Estimated by a model fitted to DFT

| Crystal | Theory | Remark | Work of separation [J m⁻²] |
|---|---|---|---|
| orthorhombic Pd7Se4(110)/hexagonal LaZn5(10-10) interface | ML-estimated r2SCAN+rVV10 | - | 3.04 |
| orthorhombic V3B4(110)/delafossite CuCrO2(1-102) interface | ML-estimated r2SCAN+rVV10 | this method failed a lab check: work of separation | 2.23 |
| R-3m Sb(0001) on I4/mcm Pt3Ge(101) | ML-estimated r2SCAN+rVV10 | - | 1.39 |
| ThO2(111) (fluorite structure)/Sb(0001) interface | ML-estimated r2SCAN+rVV10 | this method failed a lab check: a work of adhesion's change between two substrates | 0.32 |
| cubic YSb(100)/tetragonal MnGa(001) interface | ML-estimated r2SCAN+rVV10 | - | 2.05 |
| rhombohedral Ti5Al2C3(0001)/orthorhombic W2C(010) interface | ML-estimated r2SCAN+rVV10 | - | 4.97 |
| bcc V(110)/orthorhombic BiF3(101) interface | ML-estimated r2SCAN+rVV10 | this method failed a lab check: work of separation | 3.28 |
| L12 ScRh3(100)/tetragonal Pd4Se(110) interface | ML-estimated r2SCAN+rVV10 | - | 3.65 |